Estimated by a model fitted to DFT

| formula | system | method | binding energy (positive if they attract) (Be_Zr(+1) + Ga_Zr(-1) → Be_Zr–Ga_Zr(0)) [eV] |
|---|---|---|---|
| monoclinic zirconia | Be on the Zr site next to Ga on the Zr site | estimated DFT-HSE06 | 1.2 |